formula	symmetry	functional	modulus of rigidity (G) [GPa]
La7Y2HfAu	R-3m	ML-DFT (r2SCAN)	18.4
Bi4ZnO7	Cmcm	ML-r2SCAN+U	26.4
In3Li3GeTe4Se4	P-4	ML-r2SCAN+rVV10	13.2
Cr18Hf2Ca6GeN28	P-3	ML-DFT (r2SCAN)	132
Zn3B7O13Br	R3c	ML-DFT (r2SCAN)	93
ScSrSb	I4/mmm	ML-DFT (r2SCAN)	29.9
Ga2Te3P8	C2/c	ML-DFT (r2SCAN)	18.9
PdNi3Sb4	P21/m	ML-DFT (r2SCAN)	47.0
Sc6SeS5	C2/m	ML-DFT (r2SCAN)	55
SnVS2	R-3m	ML-DFT-PBEsol	30.9
BiAl2Pd3Sn	P2/m	ML-DFT-PBEsol	33.2
Mo5Se2	I4/mmm	ML-r2SCAN+rVV10	52
MnMo3O8	P63mc	ML-r2SCAN+U	60
Zn4Cu2LaCa3Sr2Si6	C2/m	ML-DFT (r2SCAN)	45.0
Ca4Ni6Al23	C2/m	ML-DFT (r2SCAN)	73
MnPdSO6	P-31c	ML-r2SCAN+U	76
SiPtRh2O6	Cmmm	ML-DFT (r2SCAN)	95
AlAg3Ba	I4mm	ML-DFT (r2SCAN)	13.3
Zr4NbIr2	P-3m1	ML-DFT (r2SCAN)	54
PdMo4Zr9	P63/mmc	ML-DFT (r2SCAN)	39.0
BiSr4AsO	I4mm	ML-r2SCAN+rVV10	30.2
Ca5Sn3C2N10	R-3m	ML-DFT (r2SCAN)	40.6
TiSc8C6	R-3	ML-r2SCAN+rVV10	67
Ba2Ca2AlSn	Imm2	ML-r2SCAN+rVV10	15.2
SnMg2GeN4	I-4	ML-DFT (r2SCAN)	77
SnPtO4	Cmmm	ML-DFT (r2SCAN)	88
Ti2FeP2	P63/mmc	ML-DFT (r2SCAN)	89
Cu2MnSc	P4/mmm	ML-DFT (r2SCAN)	42.8
Pt2Nb3Zr3Si	P-62m	ML-DFT (r2SCAN)	70
Pd3MnAs2	P-1	ML-DFT (r2SCAN)	28.6
Pd6Ir3In3Zn10Zr9Ba	Pm	ML-DFT (r2SCAN)	38.6
La3S4F	F-43m	ML-r2SCAN+rVV10	23.6